formula, theory, remark, estimated Tauc gap [eV]
a-(Al2O3)0.92(Ta2O5)0.08, ML-r2SCAN with HSE06's shift, a learned potential made the glass; this method failed a lab check, 5.38
amorphous Sn81Ca10Zr9 oxide, ML-r2SCAN with HSE06's shift, a learned potential made the glass; this method failed a lab check, 2.74
a-Sn16Sb34Se50, ML-r2SCAN with HSE06's shift, a learned potential made the glass; this method failed a lab check, 0.78
a-As4Sb40Se56, ML-r2SCAN with HSE06's shift, a learned potential made the glass; this method failed a lab check, 1.26
amorphous Si44Cu42Ge9Zr5 oxynitride with 57% N, ML-r2SCAN with HSE06's shift, a learned potential made the glass; this method failed a lab check, 3.43
a-(MgO)0.919(Ta2O5)0.081, ML-r2SCAN with HSE06's shift, a learned potential made the glass; this method failed a lab check, 4.92
a-Si0.86Ba0.14O1.569N0.194, ML-r2SCAN with HSE06's shift, a learned potential made the glass; this method failed a lab check, 5.87
a-(Ga2O3)0.477(Al2O3)0.324(ZrO2)0.198, ML-r2SCAN with HSE06's shift, a learned potential made the glass; this method failed a lab check, 4.40
a-(SiO2)0.63(GeO2)0.37, ML-r2SCAN with HSE06's shift, a learned potential made the glass; this method failed a lab check, 5.83
a-Hf0.61Si0.24Zr0.15O1.021N0.653, ML-r2SCAN with HSE06's shift, a learned potential made the glass; this method failed a lab check, 3.62
a-As10Sb2Se88, ML-r2SCAN with HSE06's shift, a learned potential made the glass; this method failed a lab check, 1.42
amorphous As52Se40Te8, ML-r2SCAN with HSE06's shift, a learned potential made the glass; this method failed a lab check, 1.22
amorphous Si60B29Ge11 oxide, ML-r2SCAN with HSE06's shift, a learned potential made the glass; this method failed a lab check, 6.70
a-Sn38Ga16Si46, ML-r2SCAN with HSE06's shift, a learned potential made the glass; this method failed a lab check, 0.62
amorphous Nb38W33La17Ti12 oxide, ML-r2SCAN with HSE06's shift, a learned potential made the glass; this method failed a lab check, 4.19
amorphous Al41Bi40Te19 oxide, ML-r2SCAN with HSE06's shift, a learned potential made the glass; this method failed a lab check, 3.71
a-Ge44Te35Se21, ML-r2SCAN with HSE06's shift, a learned potential made the glass; this method failed a lab check, 0.54
amorphous As27Sn5Se55Te13, ML-r2SCAN with HSE06's shift, a learned potential made the glass; this method failed a lab check, 1.23
amorphous Si92Al8 oxynitride with 28% N, ML-r2SCAN with HSE06's shift, a learned potential made the glass; this method failed a lab check, 5.65
amorphous N64B25Pd11 oxide, ML-r2SCAN with HSE06's shift, a learned potential made the glass; this method failed a lab check, 3.99
a-Si28Te58S14, ML-r2SCAN with HSE06's shift, a learned potential made the glass; this method failed a lab check, 1.18
a-Sb38P7Te35Se20, ML-r2SCAN with HSE06's shift, a learned potential made the glass; this method failed a lab check, 0.81
a-(ZrO2)0.55(SiO2)0.28(PbO)0.17, ML-r2SCAN with HSE06's shift, a learned potential made the glass; this method failed a lab check, 4.62
a-Ge34Te17Se49, ML-r2SCAN with HSE06's shift, a learned potential made the glass; this method failed a lab check, 1.06
amorphous Fe66Sr22Sn12 oxide, ML-r2SCAN with HSE06's shift, a learned potential made the glass; this method failed a lab check, 3.85
a-Si0.73La0.27O1.451N0.276, ML-r2SCAN with HSE06's shift, a learned potential made the glass; this method failed a lab check, 5.44
amorphous P16Si9Se37S38, ML-r2SCAN with HSE06's shift, a learned potential made the glass; this method failed a lab check, 2.04
amorphous Bi67Al33 oxide, ML-r2SCAN with HSE06's shift, a learned potential made the glass; this method failed a lab check, 3.32
a-(GeO2)0.503(TiO2)0.349(ZrO2)0.123(Nb2O5)0.026, ML-r2SCAN with HSE06's shift, a learned potential made the glass; this method failed a lab check, 4.51
a-(SrO)0.7(SiO2)0.3, ML-r2SCAN with HSE06's shift, a learned potential made the glass; this method failed a lab check, 4.99
amorphous Zn67Si26Sb7 alloy, ML-r2SCAN with HSE06's shift, a learned potential made the glass; this method failed a lab check, 1.49
a-Sc54Ga20S26, ML-r2SCAN with HSE06's shift, a learned potential made the glass; this method failed a lab check, 2.71